Surrogate-model predictions

Task: estimate the ML-HSE06 result for a pair made of a Ni interstitial and a vacancy in diamond cubic Si (remark: shallow levels aren't counted).
Answer: (-/2-) double acceptor level above the valence band 0.97 eV

Task: estimate the surrogate HSE06 result for a pair made of the O vacancy and Hf on the Zr site in HfZrO4 in Pc (alloy in an ordered configuration) (remark: shallow levels aren't counted).
Answer: (0/-) acceptor level above the valence band 4.94 eV

Task: estimate the ML-HSE06 result for a pair made of substitutional Ti on the Hf site and substitutional Ni on the Hf site in o-HfO2 in Pca21 (remark: shallow levels aren't counted).
Answer: (0/-) acceptor level above the valence band 1.63 eV

Q: What does ML-estimated HSE06 give for a pair made of substitutional Zn on the Al site and substitutional Sr on the La site in rhombohedral LaAlO3 (remark: shallow levels aren't counted)?
A: The (0/-) acceptor level above the valence band is 0.66 eV.

Task: estimate the surrogate HSE06 result for a pair made of substitutional Se on the O site and substitutional Mg on the Ga site in monoclinic Ga2O3 (remark: shallow levels aren't counted).
Answer: (5+/3+) transition level above the valence band 1.16 eV

Q: What does surrogate HSE06 give for As on Hf's site next to La on Hf's site in HfSiO4 in I41/amd (remark: shallow levels aren't counted)?
A: The (+/0) donor level above the valence band is 0.42 eV.

Q: What does ML-HSE06 give for a pair made of substitutional Fe on the Si site and substitutional C on the Si site in low quartz (SiO2) (remark: shallow levels aren't counted)?
A: The (+/0) donor level above the valence band is 0.99 eV.

Q: What does estimated HSE06 give for a pair made of substitutional Nb on the Sn site and substitutional C on the O site in cassiterite (SnO2) (remark: shallow levels aren't counted)?
A: The (0/-) acceptor level above the valence band is 2.84 eV.